{"compound": "Pt(111) in contact with scheelite-structured HfGeO4(112)", "method": "ML-r²SCAN+rVV10 with HSE06 band edges", "Schottky barrier to the conduction band [eV]": 3.38}
{"compound": "(301)-oriented Mg2Ag2Sn surface", "space_group": "P4/mbm", "method": "ML-r2SCAN meta-GGA", "surface energy [J/m²]": 0.73}
{"compound": "NaHoS2", "space_group": "P1", "method": "ML-GW (G₀W₀@r²SCAN)", "remark": "4f levels left out", "estimated E_gap [eV]": 4.03}
{"compound": "MgZrNiRh", "space_group": "F-43m", "method": "ML-r2SCAN meta-GGA", "bare plasma frequency ω_pl [eV]": 5.17}